Estimates, from a fitted model

# ML-estimated lattice constant a [nm]; ML-estimated enthalpy of formation [eV/atom]; ML-estimated volume modulus [GPa]
Ti<sub>0.92</sub>Cr<sub>0.08</sub>N (No. 225), 0.4805 -1.7 296
WMo2S6 (P42/mnm), 0.3208 -0.9 53